Source of all values: a machine-learned model estimating the named method's output, not calculations or measurements. Some random noise has been added.

Surrogate HSE06 predicts the trap binding energy (last interstitial only, all species neutral, positive if trapped) for the complex formed when a single silver interstitial joins a vacant site bordered by three Ge in substitutional positions in diamond cubic Si (Fd-3m) to be 4.2 eV.
According to surrogate HSE06, the binding energy of the added interstitial for Ge containing an extra chromium atom between lattice sites attached to the vacancy-centred PV cluster (remark: all defects neutral) equals about 3.4 eV.
For the defect in Ge made by adding an interstitial sodium atom to a cluster of four N substituted next to a vacancy (remark: all defects neutral), the stepwise interstitial binding energy expected from surrogate HSE06 is 3.4 eV.
The entry for the iron–strontium complex (Feᵢ–Sr_Si) in zincblende Si₀.₅Ge₀.₅ (ordered arrangement of the alloy atoms) records the surrogate HSE06 association energy (neutral defects, energy cost of separating the pair) as 2.0 eV.
For the defect in diamond-cubic germanium (No. 227) made by adding an interstitial vanadium atom to a vacancy decorated with four Zn on adjacent substitutional sites, surrogate HSE06 gives the interstitial trapping energy (energy before capture minus energy after, neutral charge states throughout) as 2.50 eV.
Using surrogate HSE06, we find that the trapping energy (energy released when the neutral cluster binds one more neutral interstitial) for interstitial vanadium added to a vacancy with three C on neighbouring lattice sites in Si-I is about 3.8 eV.
[surrogate HSE06] The binding energy (positive if they attract) (between neutral defects) for the silicon vacancy neighboring substitutional magnesium on the silicon site (V_Si–Mg_Si) in zinc-blende Si0.5Ge0.5 (ordered alloy structure) is 1.88 eV.
Within surrogate HSE06, the association energy for neutral defects (positive if bound) for a substitutional B impurity neighboring a Ni interstitial defect (B_Ge–Ni_i) in α-Ge comes to 0.8 eV.
Next is a complex of interstitial fluorine and a substitutional sulfur impurity (F(i)–S(Si)) in diamond cubic elemental silicon, where surrogate HSE06 puts the binding energy of the complex (isolated defects minus complex) for neutral pair from neutral constituents at 2.2 eV.
The surrogate HSE06 attachment energy (one extra neutral interstitial joining a neutral cluster, positive if bound) for a dopant-vacancy complex of composition Se2V in Ge after capturing an interstitial boron atom is 4.2 eV.
Here the binding energy (positive if they attract) (between neutral defects) for the Mn-F pair (Mn<sub>i</sub>–F<sub>Ge</sub>) in Ge (germanium) is given by surrogate HSE06 as 2.4 eV.
If you need the E_bind (neutral defects, energy released on pairing) for a complex of Mn incorporated on the Ge sublattice and Sc in an interstitial position (Mn_Ge–Sc_i) in zinc-blende Si0.5Ge0.5 (alloy with ordered site occupancy), surrogate HSE06 gives 2.3 eV.
For the Eb for neutral pair from neutral constituents (positive if bound) of a complex of an In substitutional and a Sr substitutional in Si, surrogate HSE06 yields 1.0 eV.
Based on surrogate HSE06, the association energy (> 0 is attractive) for neutral defects for an Y–W defect pair (Y_{Si}–Wᵢ) in zinc-blende SiGe (atomically ordered alloy) is estimated at 2.1 eV.
Modelling the beryllium–strontium complex (Be(Ge)–Sr(Ge)) in zinc-blende SiGe (an ordered alloy) with surrogate HSE06, one finds that the binding energy (positive if they attract) (between neutral defects) is about 1.4 eV.
